Estimates, from a fitted model

Columns: ML-estimated C11 [GPa]; ML-estimated heat conductivity [W/(cm K)]; ML-estimated enthalpy of formation [eV atom⁻¹]
Nb0.85Fe0.15 is 270 0.245 -0.02
Sb0.75Sn0.25 is 80 0.145 -0.03
cubic Co1 Ni1 W1 [Fm-3m] is 360 0.270 -0.04
Br1 I1 Sr1 is 44 0.0074 -2.24
As3 Cr1 Yb2 is 140 0.0220 -1.00
Nb0.99Ta0.01N is 636 0.63 -1.15
K1 Nd1 O2 is 180 0.0403 -2.93
Ga3 O20 P5 Yb2 is 200 0.0401 -2.81